Surrogate-model predictions for materials that may not exist (not first-principles results).

- CaY2Zn [Immm, No. 71]: ML-r2SCAN product of electrical resistivity ρ and carrier mean free path λ 20.9 ×10⁻¹⁶ Ω m²
- La12Mn6InFe3Sb4 [C2/c]: ML-r2SCAN product of electrical resistivity ρ and carrier mean free path λ 56.3 ×10⁻¹⁶ Ω m²
- Ca2Ni5Si4 [C2/m, No. 12]: ML-r2SCAN product of electrical resistivity ρ and carrier mean free path λ 17.0 ×10⁻¹⁶ Ω m²
- BaRuRh3 [Pm-3m, No. 221]: ML-r2SCAN product of electrical resistivity ρ and carrier mean free path λ 8.7 ×10⁻¹⁶ Ω m²